These calculated values have been blurred a little, so none is exact

At the approximate HSE06 level, a nearest-neighbor Sr_{Hf}–V_{O} pair in baddeleyite-type hafnium oxide shows a charge-state transition level (-1/-2) referenced to the VBM of 4.57 eV.